Values estimated by a neural network for materials that may not exist:

Q: What does ML-DFT (r2SCAN) give for CaYPd2 [Fm-3m]?
A: The volume-normalized absorption cross section of a small nanosphere in water (700–1350 nm) is 5.37 μm²/μm³.

Q: What does ML-DFT (r2SCAN) give for HfTaNb [P4/nmm]?
A: The volume-normalized absorption cross section of a small nanosphere in water (700–1350 nm) is 3.44 μm²/μm³.

Task: estimate the ML-DFT (r2SCAN) result for La2CuAgAs2O2 [P-4m2].
Answer: volume-normalized absorption cross section of a small nanosphere in water (700–1350 nm) 18.5 μm²/μm³

Q: What does ML-r²SCAN+rVV10 give for Ta2AsS3 [P21/m]?
A: The volume-normalized absorption cross section of a small nanosphere in water (700–1350 nm) is 6.37 μm²/μm³.

Q: What does ML-DFT (r2SCAN) give for Au3Pd2 [P-3m1]?
A: The volume-normalized absorption cross section of a small nanosphere in water (700–1350 nm) is 4.36 μm²/μm³.

Q: What does ML-DFT (r2SCAN) give for Ba2RuPtGa6 [Fm-3m]?
A: The volume-normalized absorption cross section of a small nanosphere in water (700–1350 nm) is 4.23 μm²/μm³.

Q: What does ML-DFT (r2SCAN) give for Mn2VCu9W [P3m1]?
A: The volume-normalized absorption cross section of a small nanosphere in water (700–1350 nm) is 3.73 μm²/μm³.

Q: What does ML-DFT (r2SCAN) give for Zr5Sn2P2 [Cmce]?
A: The volume-normalized absorption cross section of a small nanosphere in water (700–1350 nm) is 5.70 μm²/μm³.

Task: estimate the ML-DFT (r2SCAN) result for La5PtIn2 [Pbam].
Answer: volume-normalized absorption cross section of a small nanosphere in water (700–1350 nm) 5.47 μm²/μm³

Task: estimate the ML-DFT (r2SCAN) result for Ba3In4Sb2PdF6 [Cmmm].
Answer: volume-normalized absorption cross section of a small nanosphere in water (700–1350 nm) 4.34 μm²/μm³

Q: What does ML-DFT (r2SCAN) give for Hf6PS2 [P-62m]?
A: The volume-normalized absorption cross section of a small nanosphere in water (700–1350 nm) is 3.94 μm²/μm³.

Q: What does ML-DFT (r2SCAN) give for Sc3PdSe [Cmcm]?
A: The volume-normalized absorption cross section of a small nanosphere in water (700–1350 nm) is 7.39 μm²/μm³.

Q: What does ML-r²SCAN+rVV10 give for SbAl2P [R-3m]?
A: The volume-normalized absorption cross section of a small nanosphere in water (700–1350 nm) is 1.67 μm²/μm³.

Q: What does ML-DFT (r2SCAN) give for Ba2Mg2SnSi [P4mm]?
A: The volume-normalized absorption cross section of a small nanosphere in water (700–1350 nm) is 2.01 μm²/μm³.

Task: estimate the ML-DFT (r2SCAN) result for Nb6PdRh [P4/mmm].
Answer: volume-normalized absorption cross section of a small nanosphere in water (700–1350 nm) 2.65 μm²/μm³

Task: estimate the ML-DFT (r2SCAN) result for NaSr2Fe2In2 [Immm].
Answer: volume-normalized absorption cross section of a small nanosphere in water (700–1350 nm) 6.72 μm²/μm³